ML estimates for known or invented materials (not simulated directly).

crystal & space group & functional & plasma frequency ω$_{p}$ [eV] \\
\hline
ScIr12Sn3 & P4/mmm & ML-DFT (r2SCAN) & 3.56 \\
tetragonal La$_{4}$Ni$_{3}$Bi$_{8}$ & P$\bar{4}$m2, #115 & ML-r2SCAN+rVV10 & 3.76 \\
tetragonal Li$_{2}$AlGe$_{2}$As & P4/mmm, #123 & ML-DFT (r2SCAN) & 6.95 \\
orthorhombic Ag$_{8}$GeAl$_{4}$ & Amm2, #38 & ML-DFT (r2SCAN) & 5.10 \\
trigonal Ca$_{2}$Y$_{2}$Ni$_{2}$Pd & P$\bar{3}$m1, #164 & ML-DFT (r2SCAN) & 3.29 \\
Y2Rh4ZnGa3 & P-4m2 & ML-DFT (r2SCAN) & 3.91 \\
Ti2CuZn6 & Cmmm & ML-DFT (r2SCAN) & 3.51 \\
rhombohedral BeSi$_{2}$Sb$_{2}$ & R$\bar{3}$m, #166 & ML-r2SCAN+rVV10 & 3.34 \\